## hexagonal Er1 Mg2(10-10) slab in P6<sub>3</sub>/mmc
ML-r2SCAN results
surface energy γ: 1.01 J/m^2

## rhombohedral germanium(II) telluride (GeTe) in R3m, Al substitutional on Ge
ML-DD-RSH-CAM results
remark: further charges may be stable
acceptor ionization energy (1−/0): 0.26 eV